{"compound": "C₁₄H₁₆N₂NiO₆", "space_group": "P2₁/c", "method": "ML-r2SCAN+rVV10", "valence-band hole effective mass [mₑ]": 8.6}
{"compound": "Ba3GaAgTe9", "space_group": "P-1", "system": "(10-1) surface", "method": "an ML model of the study of adsorption in HSE06 (starting from r2SCAN's structures)", "HSE06 adsorption energy of OH [eV]": 0.47}
{"compound": "Zr4N3", "space_group": "C2/m", "method": "ML-DFT-r2SCAN", "Drude plasma energy ħΩ_p [eV]": 3.71}
{"compound": "YZnInTe3", "space_group": "Pnma", "method": "ML-G0W0 with spin-orbit coupling", "estimated electronic band gap [eV]": 1.51}
{"compound": "melt-quenched amorphous As₁₂Ge₁₃Se₆₂Si₁₃", "method": "an ML model of a learned potential", "mass density [g cm⁻³]": 3.68}
{"compound": "BaBiNbO₆", "space_group": "P312", "method": "ML-DFT-r2SCAN", "remark": "without LO-TO splitting", "top zone-centre optical mode [1/cm]": 656}
{"compound": "cubic Li₂Te(111)/orthorhombic Sr₂SnS₄(010) stack, lattice match 3", "method": "ML-r2SCAN+rVV10 with HSE06 band edges", "valence band lineup (Li₂Te measured from Sr₂SnS₄) [eV]": 1.10}
{"compound": "SrCrO3", "space_group": "Pm-3m", "system": "(110) surface", "method": "ML-DFT-r2SCAN", "work function φ [eV]": 5.03}
{"compound": "Ag₂MnF₅", "space_group": "Cmcm", "method": "ML-DFT-r2SCAN", "effective mass of electrons [mₑ]": 5.2}
{"compound": "trigonal Ag₂BaS₂(10-11) on an orthorhombic GeSe(100) substrate", "method": "ML-r2SCAN+rVV10", "remark": "this method failed a lab check", "interfacial work of separation [J m-2]": 0.52}
{"compound": "Ba₀.₅Sr₀.₅HfO₃/BaSnO₃ heterostructure grown on Sr₀.₅Pb₀.₅HfO₃(001)", "method": "an ML model of a dielectric-dependent hybrid+SOC", "remark": "this method failed a lab check", "valence band lineup (Ba₀.₅Sr₀.₅HfO₃ measured from BaSnO₃) [eV]": 0.05}
{"compound": "GaTiSe₃", "space_group": "P2₁/m", "method": "ML-rev-vdW-DF2", "estimated electronic band gap [eV]": 0.00}
{"compound": "Rb3Ta3W13S32", "space_group": "P-6m2", "method": "ML-r2SCAN+rVV10", "heat of formation [eV/atom]": -1.06}
{"compound": "Ca₃Ga₄V₆O₂₄", "space_group": "P-1", "system": "(001) surface plane", "method": "ML-r2SCAN+U", "ionization potential (IP) [eV]": 7.38}
{"compound": "tetragonal ZrAl₃(001) on a cubic Y₂O₃(110) substrate", "method": "ML-r2SCAN+rVV10", "remark": "this method failed a lab check", "interfacial work of separation [J m-2]": 1.38}
{"compound": "NaLiSc₂Zr₄N₈", "space_group": "Pca2₁", "method": "ML-DFT-HSE06", "heat of formation [eV/atom]": -1.61}
{"compound": "Fr2NiTe2", "space_group": "Cmmm", "method": "ML-r2SCAN+rVV10", "shear modulus of elasticity [GPa]": 9.5}
{"compound": "La₃InTe₃S₃", "space_group": "P2", "system": "F-for-S substitution (F_S), growth conditions most conducive to defect formation", "method": "ML-r2SCAN+rVV10 with HSE06 band edges", "remark": "further charges may be stable", "ΔHf (EF = E_VBM + Eg/2) [eV]": 0.90}
{"compound": "KSrCa₃Co₈GaGe₇", "space_group": "I4mm", "method": "ML-r2SCAN+rVV10", "heat of formation [eV/atom]": -0.34}
{"compound": "Cu₂Sc₂O₅", "space_group": "Pnma", "system": "pair of Sc_Cu and Cu_Sc antisite defects, charge: 0", "method": "ML-DFT-r2SCAN", "close anti-site pair energy [eV]": 1.34}
{"compound": "CsWCrO₆F", "space_group": "P1", "method": "ML-r2SCAN+rVV10", "shear modulus of elasticity [GPa]": 14.4}
{"compound": "GaAs/ZnMgS (18.75% Zn) heterostructure grown on GaAs(001)", "method": "ML-HSE06+SOC", "remark": "this method failed a lab check", "valence band lineup (GaAs measured from Zn₀.₁₈₇₅Mg₀.₈₁₂₅S) [eV]": 2.33}
{"compound": "Yb₄MgCdGe₂As₇", "space_group": "I-42m", "method": "ML-DFT-HSE06", "estimated electronic band gap [eV]": 0.12}
{"compound": "double-layer PbBi₂Se₄", "method": "ML-r2SCAN+rVV10", "remark": "this method failed a lab check", "work of adhesion [J m-2]": 0.294}